Predictions of a model fitted to DFT for possibly hypothetical materials (not simulated directly):

With ML-r²SCAN+rVV10 with HSE06 band edges, we obtain for Fm-3m CoSi2(111) on P-1 In4Sn3O12(001) (remark: this method failed a lab check) a Schottky barrier Φn of -0.50 eV.

With ML-r2SCAN meta-GGA, we obtain for the SrLa2Pt2 (111) surface (space group P4/mbm, tetragonal) a work function of 2.69 eV.

With ML-r2SCAN meta-GGA, we obtain for B10H17 (space group P-1, triclinic) a clamped-ion permittivity ε∞ computed with the r2SCAN functional of 2.61.

Calculations on the CoPd3 (11-26) surface (space group R-3m, rhombohedral) with ML-r²SCAN+rVV10 yield an E_surf of 1.98 J/m^2.

With ML-r2SCAN meta-GGA, we obtain for Ta48Ge15S (space group P1, triclinic) a bulk modulus K of 207 GPa.

Calculations on the MnCuAu4 (11-1) surface (space group C2/m, monoclinic) with ML-r2SCAN meta-GGA yield a work function of 4.68 eV.

Calculations on Nb3V2P5O25 (space group R-3m, rhombohedral) with ML-HSE06 hybrid DFT yield an εs of 21.2.

With ML-r²SCAN with hybrid band edges, we obtain for the a-Mg0.6Hf0.4O1.4/GaN heterojunction (remark: a learned potential made the glass; this method failed a lab check) a conduction band offset (barrier for electrons) of 1.58 eV.